Estimates, from a fitted model

Likewise, MnK2SbH9F10 possesses an ML-estimated index of refraction of 1.4.